{"compound": "ZnNiPt10Rh4", "space_group": "Fmmm", "method": "ML-r²SCAN", "cohesive energy [eV/atom]": 5.4}